Estimates, from a fitted model

Columns: ML-estimated thermal conductivity κ [W/m·K]; ML-estimated formation energy [eV/atom]; ML-estimated volume modulus [GPa]; ML-estimated melting point [K]
Ba(InTe$_2$)$_2$: 0.75 -0.89 22 1200
Zn$_{0.986}$Te$_{0.755}$In$_{0.0104}$Sb$_{0.2486}$: 4.71 -0.47 50 1300
Mg$_{0.18}$Zn$_{0.82}$O: 15.7 -2.04 140 2100
BiRhV: 3.58 -0.21 110 1300
TiCO$_3$: 6.2 -2.28 65 1100
CrBr$_4$: 1.18 -0.86 14 610
ScBS3: 5.4 -1.33 59 1300
InCl$_3$: 1.69 -1.40 13 680
Rh2(SeO4)3: 6.4 -0.75 59 950
LaC$_6$N$_9$: 4.86 0.01 36 790
CaPH$_2$CO$_5$: 1.72 -2.07 50 920
Ge$_2$GaP$_3$: 9.0 -0.24 47 1000
MgCdGe$_2$AsP$_5$: 2.14 -0.25 61 1000
PrAlCo: 6.6 -0.38 70 1200
TeSn$_2$: 10.2 -0.17 37 730
ScSbCo: 4.63 -0.75 110 1600
NiSb$_3$Yb: 11.8 -0.58 80 1200
Pr$_3$Pd$_3$Rh$_4$: 18.8 -0.70 130 1600
I4/mcm Ga$_2$Fe$_5$Sb: 6.8 -0.12 110 1300
Cs$_3$Ce$_2$I$_6$Cl$_3$: 0.487 -2.03 15 940
Tm$_6$CoTe$_2$: 1.65 -0.80 62 1600
Ca0.98Er0.02F2.013: 7.9 -4.26 80 1700
CaCuSi: 28.5 -0.41 67 1300
Na3PrSb2: 1.48 -0.78 33 1200
CuCoS2: 7.5 -0.46 100 1300
Ba$_{0.75}$Sr$_{0.25}$Cu$_2$S$_2$: 0.66 -1.13 62 1400
CsInRe$_3$HO$_{12}$: 1.89 -1.74 23 950
Y$_6$GeS$_5$: 20.5 -2.10 90 2300
GaO: 20.1 -1.99 100 1600
YbAs$_5$O$_{14}$: 3.95 -1.77 63 1200
MgSnSb$_2$: 4.02 -0.21 44 790
Mg$_3$Ge$_2$Te$_6$: 1.36 -0.61 31 1000